ML-r²SCAN+rVV10 predicts that H7NOTa (Pbca) has a CBM effective mass of 2.11 m0.
ML-r²SCAN+rVV10 gives Cl2HgPb2Se2 (Cm) a CBM effective mass of 0.46 m0.
ML-r²SCAN+U predicts that AgF6MnNi (C2/c) has a CBM effective mass of 6.6 m0.
ML-r²SCAN+rVV10 predicts that K3Se6U2Y (P-1) has a CBM effective mass of 0.47 m0.
ML-r²SCAN predicts that RbLa2TaO6 (C2/m) has a CBM effective mass of 1.79 m0.
ML-HSE06 with spin-orbit coupling where it matters, over all directions predicts that Co5IrO15Si3 (P2_1/m) (carriers: electrons) has a CBM effective mass of 5.0 m0.
ML-r²SCAN gives GeLiNO (Pca2_1) a CBM effective mass of 0.40 m0.
ML-r²SCAN predicts that AlBiCd2O6 (P2_1/c) has a CBM effective mass of 0.259 m0.
ML-r²SCAN+rVV10 predicts that Tl4GeSe4 (C2/c) has a CBM effective mass of 0.51 m0.
ML-r²SCAN+rVV10 predicts that CuSb4H18C14N8O8 (P-1) has a CBM effective mass of 22.0 m0.
ML-r²SCAN+U+rVV10 predicts that Cl5KMnPb (C2/c) has a CBM effective mass of 1.85 m0.
ML-r²SCAN+U predicts that manganese thiogallate (MnGa2S4) (P3_2) has a CBM effective mass of 1.20 m0.
ML-r²SCAN predicts that Lu2S4Zn (Fd-3m) has a CBM effective mass of 0.254 m0.
ML-r²SCAN+U gives CdCl4V (C2/m) a CBM effective mass of 0.57 m0.
ML-HSE06+SOC predicts that Cu2MgO2S2Sn (C2) has a CBM effective mass of 0.252 m0.
ML-r²SCAN+rVV10 predicts that AgBaSeTe2Y (C2/m) has a CBM effective mass of 0.50 m0.
ML-r²SCAN+rVV10 gives TlH16C22O8F14 (P1) a CBM effective mass of 7.4 m0.
ML-r²SCAN gives Hf4O24SrV6 (R-3) a CBM effective mass of 3.3 m0.
ML-r²SCAN+rVV10 predicts that InK2LiP2 (P2_1) has a CBM effective mass of 0.230 m0.
ML-r²SCAN gives NO3Sm3 (Pnma) a CBM effective mass of 0.60 m0.
ML-r²SCAN gives Sb2(SeO4)3 (P21/c) a CBM effective mass of 1.43 m0.
ML-r²SCAN predicts that aluminum cesium sulfate (CsAl(SO4)2) (P-3m1) has a CBM effective mass of 0.55 m0.
ML-r²SCAN+rVV10 gives Br8PbPuTl2 (P2/m) a CBM effective mass of 17.1 m0.
ML-r²SCAN gives AuGaS2 (R-3m) a CBM effective mass of 0.269 m0.